Surrogate-model predictions

A nearest-neighbor $\mathrm{Si_{C}}$–$\mathrm{Ge_{C}}$ pair in 3C-silicon carbide was studied in ML-hybrid DFT (HSE06), where its E$_{bind}$ (($\mathrm{Ge_{C}}$-$\mathrm{Si_{C}}$) (q = 0) formed from $\mathrm{Ge_{C}}$ (q = 0) + $\mathrm{Si_{C}}$ (q = 0), energy released on pairing) equals -0.12 eV.
A nearest-neighbor $\mathrm{Ti_{W}}$–$\mathrm{Mg_{W}}$ pair in 2H-tungsten disulfide was studied in ML-predicted hybrid DFT (HSE06), where its E$_{bind}$ (($\mathrm{Mg_{W}}$-$\mathrm{Ti_{W}}$) (q = -2) formed from $\mathrm{Mg_{W}}$ (q = -1) + $\mathrm{Ti_{W}}$ (q = -1), energy released on pairing) equals 0.21 eV.